Learned estimates of DFT results (not calculations)

At the ML-r²SCAN level, LaRe4Ga2 in P42/mnm shows a position of the lowest plasmon resonance of 17 eV.
According to ML-r²SCAN, Zr15InSn2P6 in P63/mcm has a figure of merit ρλ along the optimal transport axis of 22 ×10⁻¹⁶ Ω m².
At the ML-r²SCAN level, SrPt$_2$C$_2$ in Fddd, #70 shows a Debye temperature θ$_D$ of 265 K.
According to ML-r²SCAN, the (10$\bar{1}$4) facet of AuInS$_2$ in R$\bar{3}$m, #166 (from the bulk band edges) has an electron affinity χ of 4.7 eV.
At the ML-r²SCAN level, ordered CaTe$_{0.2}$S$_{0.8}$ in C2/m, #12 shows an average sound speed v$_{avg}$ of 3.9 km/s.
At the ML-r2SCAN+rVV10 level, MoAu$_3$N$_5$ in P3m1, #156 shows an energy gain of the FM state over the most stable alternative spin configuration of -2 meV per magnetic atom.
According to ML-r2SCAN+U, Ag13S7 in P-1 has a crystal density of 6.8 g/cm3.
At the ML-r²SCAN level, Y$_2$PdCu in Pmc2$_1$, #26 shows an absorptive part of the interband relative permittivity at 0.5 eV of 73.